Estimates, from a fitted model

Worth remembering: tetragonal MgGe (I41/a, #88) has an ML-estimated c-axis lattice constant of 6.76 Å.